Surrogate-model predictions

ML-predicted r2SCAN+rVV10 run on CoGa (110) (Pm-3m)/CuSbS2 (001) (Pnma) (remark: this method failed a lab check: work of separation) finished: work of separation = 1.05 J/m²
ML-predicted r2SCAN+rVV10 run on Bi2Ru2O7 (100) (Fd-3m)/W (110) (Pm-3n) finished: work of separation = 4.27 J/m²